Read every value below as a machine-learned estimate of what the stated method would give, not as a calculation or measurement. Some random noise has been added.

Next is interstitial Pd held at a cluster of one C substituted next to a vacancy in silicon, where ML-estimated HSE06 puts the sequential binding energy (energy with which the preformed neutral cluster holds one further neutral interstitial) at about 4.2 eV.
This section concerns an Au–Zn defect pair (Au_i–Zn_i) in α-germanium, whose E_b for neutral defects (positive = bound) in ML-estimated HSE06 is 1.02 eV.
Question: For a monovacancy with one Sb and one Be substituted in its first shell in silicon, what is the total complex binding energy (summed formation energies of the neutral constituents minus that of the neutral cluster) in ML-estimated HSE06? Answer: 3.3 eV.
Within ML-estimated HSE06, the E_b (positive means attraction) for neutral defects for the B-Ag pair (B_Si–Ag_i) in zinc-blende Si0.5Ge0.5 (F-43m, no. 216, an ordered alloy) comes to 1.3 eV.
In this work, the E_bind (neutral pair from neutral constituents, energy released on pairing) for the As_Ge–Sr_Ge center in zinc blende Si₀.₅Ge₀.₅ (F4̄3m, #216, ordered arrangement of the alloy atoms) at the ML-estimated HSE06 level is about 1.5 eV.
The ML-estimated HSE06 data give the incremental binding energy (separate cluster and interstitial minus the combined complex, all neutral) for Mn at an interstitial site trapped by the vacancy-centred AlV cluster in Si-I as 2.40 eV.
The short answer is that the ML-estimated HSE06 total binding energy (neutral cluster relative to all its separate neutral parts, positive if bound) for the B2C2V cluster in diamond cubic elemental silicon is 2.3 eV.
Question: For a substitutional Sc atom next to a substitutional Sc atom (ScSi–ScSi) in diamond cubic Si, what is the binding energy (positive if they attract) (between neutral defects) in ML-estimated HSE06? Answer: 2.30 eV.
Using ML-estimated HSE06, we find that the full dissociation energy (cost of separating the cluster into a vacancy and individual dopants, all neutral) for a vacancy with one C and two P on neighbouring lattice sites in diamond cubic Si (Fd-3m) is 3.9 eV.
Property: association energy (isolated defects minus complex) for neutral defects; system: a Zr–O defect pair (Zr_Si–O_i) in diamond cubic Si (#227); ML-estimated HSE06 value: 1.4 eV.
The association energy (neutral pair from neutral constituents, positive if bound) that ML-estimated HSE06 assigns to a complex of a substitutional In impurity and a Ta interstitial in diamond-cubic Ge is about 1.10 eV.
Turning to a single Ti interstitial trapped by a vacant site bordered by four In in substitutional positions in α-germanium, the ML-estimated HSE06 interstitial trapping energy (energy before capture minus energy after, neutral charge states throughout) amounts to 1.6 eV.
Method: ML-estimated HSE06; property: pair binding energy for neutral pair from neutral constituents (positive = bound); structure: Sr at a substitutional site next to Mo at an interstitial site (Sr$_\text{Ge}$–Mo$_\text{i}$) in α-germanium; value: 2.37 eV.
For the binding energy (energy cost of separating the pair) for neutral defects of Y on Si's site next to interstitial Nb in diamond cubic Si (Fd-3m), ML-estimated HSE06 yields 2.37 eV.
ML-estimated HSE06 interstitial trapping energy for the dopant-decorated vacancy ZnV in diamond-cubic Ge (Fd-3m) after capturing the Ni_i defect (remark: all defects neutral): 2.9 eV.
With ML-estimated HSE06, the Eb (isolated defects minus complex) for neutral defects for Y substituting for Si paired with S substituting for Si in zinc blende Si0.5Ge0.5 (F-43m, alloy in an ordered configuration) is 1.5 eV.
